Approximate values from a learned model for materials that may not exist (not simulated directly)

Formula; Symmetry; Method; Estimated VBM–CBM gap [eV]
ZrWO5; P-1; ML-hybrid DFT (HSE06); 4.0
Ca4Cd3ZnHf8O24; Pm; ML-hybrid DFT (HSE06); 5.0